1. K<sub>2</sub>O/Na<sub>2</sub>O-doped SiO<sub>2</sub> glass (10.9 mol% K<sub>2</sub>O and 10.3 mol% Na<sub>2</sub>O): ML-r2SCAN (remark: a learned potential made the glass) ε(0) 5.53
2. Ge<sub>29</sub>Se<sub>17</sub>Sn<sub>13</sub>Te<sub>41</sub> glass: ML-r2SCAN (remark: a learned potential made the glass) ε(0) 30.9
3. CaO-Al<sub>2</sub>O<sub>3</sub>-SiO<sub>2</sub> glass (18.3 mol% Al<sub>2</sub>O<sub>3</sub> and 14.2 mol% SiO<sub>2</sub>, balance CaO): ML-r2SCAN (remark: a learned potential made the glass) ε(0) 10.7
4. La<sub>2</sub>O<sub>3</sub>-Ta<sub>2</sub>O<sub>5</sub>-TiO<sub>2</sub> glass (33.1 mol% La<sub>2</sub>O<sub>3</sub> and 28.2 mol% Ta<sub>2</sub>O<sub>5</sub>, balance TiO<sub>2</sub>): ML-r2SCAN (remark: a learned potential made the glass) ε(0) 22.4
5. SiO<sub>2</sub>-B<sub>2</sub>O<sub>3</sub>-TiO<sub>2</sub> glass (16.9 mol% TiO<sub>2</sub> and 13 mol% B<sub>2</sub>O<sub>3</sub>, balance SiO<sub>2</sub>): ML-r2SCAN (remark: a learned potential made the glass) ε(0) 4.62
6. ZrO<sub>2</sub>-Al<sub>2</sub>O<sub>3</sub>-TiO<sub>2</sub> glass (22.7 mol% Al<sub>2</sub>O<sub>3</sub> and 8.6 mol% TiO<sub>2</sub>, balance ZrO<sub>2</sub>): ML-r2SCAN (remark: a learned potential made the glass) ε(0) 18.3
7. amorphous Sn59Al22In19 oxide: ML-r2SCAN (remark: a learned potential made the glass) ε(0) 13.8
8. amorphous Ti85B15 oxide: ML-r2SCAN (remark: a learned potential made the glass) ε(0) 26.0
9. amorphous Bi51Mg49 oxide: ML-r2SCAN (remark: a learned potential made the glass) ε(0) 18.4
10. Hf<sub>0.91</sub>Si<sub>0.05</sub>Ta<sub>0.04</sub>O<sub>2.02</sub> glass: ML-r2SCAN (remark: a learned potential made the glass) ε(0) 18.3
11. Bi<sub>2</sub>O<sub>3</sub>-SiO<sub>2</sub>-WO<sub>3</sub> glass (27.4 mol% Bi<sub>2</sub>O<sub>3</sub> and 20.4 mol% WO<sub>3</sub>, balance SiO<sub>2</sub>): ML-r2SCAN (remark: a learned potential made the glass) ε(0) 13.0
12. amorphous Ag83Zr17 oxide: ML-r2SCAN (remark: a learned potential made the glass) ε(0) 18.3
13. amorphous Sb28Ge28Se35Te9: ML-r2SCAN (remark: a learned potential made the glass) ε(0) 27.9
14. Ge<sub>37</sub>Se<sub>24</sub>Te<sub>39</sub> glass: ML-r2SCAN (remark: a learned potential made the glass) ε(0) 19.1
15. amorphous P9Si8Se83: ML-r2SCAN (remark: a learned potential made the glass) ε(0) 8.2
16. Ta<sub>2</sub>O<sub>5</sub>/ZrO<sub>2</sub>-doped HfO<sub>2</sub> glass (18.3 mol% Ta<sub>2</sub>O<sub>5</sub> and 4.7 mol% ZrO<sub>2</sub>): ML-r2SCAN (remark: a learned potential made the glass) ε(0) 19.3
17. Ge<sub>22</sub>Si<sub>43</sub>Te<sub>35</sub> glass: ML-r2SCAN (remark: a learned potential made the glass) ε(0) 16.9
18. Ge<sub>7</sub>P<sub>20</sub>Te<sub>73</sub> glass: ML-r2SCAN (remark: a learned potential made the glass) ε(0) 31.1
19. Al<sub>0.6</sub>W<sub>0.4</sub>O<sub>x</sub>N<sub>y</sub> glass (N/(N+O) = 0.49): ML-r2SCAN (remark: a learned potential made the glass) ε(0) 12.9
20. Ti<sub>0.79</sub>Nb<sub>0.21</sub>O<sub>2.105</sub> glass: ML-r2SCAN (remark: a learned potential made the glass) ε(0) 31.0
21. Ge<sub>42</sub>Se<sub>29</sub>W<sub>29</sub> glass: ML-r2SCAN (remark: a learned potential made the glass) ε(0) 18.8
22. amorphous Pb54Fe29La17 oxide: ML-r2SCAN (remark: a learned potential made the glass) ε(0) 19.0
23. amorphous Si72Ge14Al14 oxide: ML-r2SCAN (remark: a learned potential made the glass) ε(0) 4.33
24. TeO<sub>2</sub>-Nb<sub>2</sub>O<sub>5</sub>-Al<sub>2</sub>O<sub>3</sub> glass (28.6 mol% Nb<sub>2</sub>O<sub>5</sub> and 7.5 mol% Al<sub>2</sub>O<sub>3</sub>, balance TeO<sub>2</sub>): ML-r2SCAN (remark: a learned potential made the glass) ε(0) 21.2